Estimated by a model fitted to DFT

With surrogate HSE06, we obtain for an extra, interstitial beryllium atom beside silicon at a strontium site in tetragonal SrTiO3 in I4/mcm (remark: shallow levels aren't counted) a +4/+2 thermodynamic level below the CBM of 0.48 eV. With ML-estimated HSE06, we obtain for Ge at a site normally held by Ga adjacent to Ba on the Ga sublattice in zinc-blende GaP (remark: shallow levels aren't counted) a +2/+1 thermodynamic level below the CBM of 2.23 eV.